Values estimated by a neural network for real and hypothetical materials (not calculations).

* Dy2O2Se [P-3m1], temperature: 300: ML-r²SCAN mean lattice thermal conductivity with one isotope of each element at 300 K by the Boltzmann equation in r2SCAN 16 W/(m K)
* thorium ruthenium oxide ThRu2O6 [P1]: ML-r²SCAN mean lattice thermal conductivity with one isotope of each element at 300 K by the Boltzmann equation in r2SCAN 7 W/(m K)
* Sr3LaAlSiO8 [Pc], temperature: 300: ML-r²SCAN mean lattice thermal conductivity with one isotope of each element at 300 K by the Boltzmann equation in r2SCAN 1.3 W/(m K)
* Ra2Ge3O8 [C2/m], temp. 300 K: ML-r²SCAN isotopically pure lattice thermal conductivity 2.9 W/(m K)
* monoclinic Y2MoO6: ML-r²SCAN mean lattice thermal conductivity with one isotope of each element at 300 K by the Boltzmann equation in r2SCAN 2.9 W/(m K)
* KYGeS3 [P2_1/m], temp. 300 K: ML-r²SCAN+rVV10 isotopically pure lattice thermal conductivity 2.3 W/(m K)
* barium vanadium oxide BaVO2 [Cmce], temp. 300 K: ML-r²SCAN isotopically pure lattice thermal conductivity 5 W/(m K)
* SrMg17Si3As8 [P1], temperature: 300: ML-r²SCAN mean lattice thermal conductivity with one isotope of each element at 300 K by the Boltzmann equation in r2SCAN 1.7 W/(m K)
* magnesium cobalt chromium oxide MgCoCr4O8 [F-43m], temp. 300 K: ML-r²SCAN+U isotopically pure lattice thermal conductivity 52 W/(m K)
* calcium gallium sulfide Ca2Ga2S5 [P-3m1], temp. 300 K: ML-r²SCAN+rVV10 isotopically pure lattice thermal conductivity 10 W/(m K)
* gallium sulfide GaS [P4_2/m]: ML-r²SCAN+rVV10 mean lattice thermal conductivity with one isotope of each element at 300 K by the Boltzmann equation in r2SCAN 12 W/(m K)
* Bi3AsTe6 [R3m], temp. 300 K: ML-r²SCAN isotopically pure lattice thermal conductivity 1.0 W/(m K)
* Gd3LuBi2TeO13 [P-1], temp. 300 K: ML-r²SCAN isotopically pure lattice thermal conductivity 2.9 W/(m K)
* silver beryllium tin sulfide Ag2BeSnS4 [I-42m], temp. 300 K: ML-r²SCAN isotopically pure lattice thermal conductivity 1.3 W/(m K)
* La3InSiTe7 [P6_3], temp. 300 K: ML-r²SCAN isotopically pure lattice thermal conductivity 0.8 W/(m K)
* niobium vanadium bismuth oxide NbVBi2O8 [P1]: ML-r²SCAN mean lattice thermal conductivity with one isotope of each element at 300 K by the Boltzmann equation in r2SCAN 1.4 W/(m K)